Estimates for ideal, clean interfaces

Formula & Theory & Remark & Work of separation per unit area [J/m^2] \\
\hline
cubic Pd3Sn(111)/rhombohedral cesium oxide (0001) interface & ML-r2SCAN+rVV10 & this method failed a lab check: work of separation & 0.7 \\